Surrogate-model predictions

When the complex formed by hafnium incorporated on the gallium sublattice and an oxygen self-interstitial in IGZO (InGaZnO4) (P2/m, no. 10) (long-range-ordered alloy) is calculated with estimated HSE06, the pairing energy for neutral defects (positive if bound) is 0.69 eV.